crystal & symmetry & system & theory & remark & result \\
\hline
Cs6Te4Se3S2 & P21/c & (011) surface, from the bulk band edges & ML-r2SCAN+rVV10 & - & VBM depth below vacuum 3.9 eV \\
β-Al$_{0.5}$In$_{0.25}$Ga$_{1.25}$O$_3$/β-(Al$_x$Ga$_{1-x}$)$_2$O$_3$ (x = 0.75) interface, coherently strained to (010)-oriented β-Ga$_2$O$_3$ & - & - & an ML model of a dielectric-dependent hybrid with spin–orbit coupling & this method failed a lab check & E$_v$(β-Al$_{0.5}$In$_{0.25}$Ga$_{1.25}$O$_3$) - E$_v$(β-Al$_{1.5}$Ga$_{0.5}$O$_3$) 0.2 eV \\
V2O5 & Pmmn & - & ML-r2SCAN meta-GGA & - & low-frequency dielectric constant 18 \\
K2NaSb & Cmcm & - & ML-r2SCAN+rVV10 & - & shear modulus G 9 GPa \\